Machine-learning estimates, not calculations

With ML-estimated r2SCAN+rVV10, we obtain for Mo(110) in contact with graphite-structured C(0001) (remark: this method failed its lab check) an interface separation energy of 0.91 J m-2.
With ML-estimated r2SCAN+rVV10, we obtain for a Mo3Ge(110)/Fe(110) junction a work of separation per unit area of 4.81 J m-2.
With ML-estimated r2SCAN+rVV10, we obtain for a Mo2N(101)/Ni2Si(001) junction a work of separation per unit area of 5.23 J m-2.
With ML-estimated r2SCAN+rVV10, we obtain for a Ca3PN(100)/K2PtCl6(110) junction a work of separation per unit area of 1.4 J m-2.
With ML-estimated r2SCAN+rVV10, we obtain for a NiSi(001)/CuSe2(001) junction a work of separation per unit area of 1.62 J m-2.
With ML-estimated r2SCAN+rVV10, we obtain for a B(11-20)/GeAsSe(001) junction a work of separation per unit area of 1.25 J m-2.
Calculations on a Zr3GeO8(101)/ScVO4(100) junction with ML-estimated r2SCAN+rVV10 yield a work of separation per unit area of 0.99 J m-2.
Calculations on Cu3Au(111) in contact with PdCoO2(01−11) with ML-estimated r2SCAN+rVV10 (remark: this method has passed no lab check, and failed one on pairs that react) yield an interface separation energy of 2.03 J m-2.
With ML-estimated r2SCAN+rVV10, we obtain for Fe(110) in contact with V2C(110) (remark: this method has passed no lab check, and failed one on pairs that react) an interface separation energy of 4.71 J m-2.
With ML-estimated r2SCAN+rVV10, we obtain for a LaNi2(100)/LuNbO4(010) junction (remark: this method failed a lab check: work of separation) a work of separation per unit area of 1.38 J m-2.
With ML-estimated r2SCAN+rVV10, we obtain for Fm-3m Rh(110) on P6/mmm BaAg5(11-21) a work of separation per unit area of 2.89 J m-2.
With ML-estimated r2SCAN+rVV10, we obtain for a Ta5Ge3(110)/Cs2ZrCl6(110) junction (remark: this method failed a lab check: work of separation) a work of separation per unit area of 0.59 J m-2.
Calculations on Pb(001) in contact with Li2CO3(001) with ML-estimated r2SCAN+rVV10 (remark: this method failed a lab check: a work of adhesion's change between two substrates) yield an interface separation energy of 0.34 J m-2.
With ML-estimated r2SCAN+rVV10, we obtain for Ce(111) on ThO2(110) (fluorite structure) (remark: this method failed a lab check: a work of adhesion's change between two substrates) an interface separation energy of 1.78 J m-2.
With ML-estimated r2SCAN+rVV10, we obtain for an YB4(110)/SnSe2(0001) junction (remark: this method failed a lab check: work of separation) a work of separation per unit area of 2.71 J m-2.
With ML-estimated r2SCAN+rVV10, we obtain for a Gd2BiO2(001)/Ba2In2O5(100) junction (remark: this method failed a lab check: work of separation) a work of separation per unit area of 3.24 J m-2.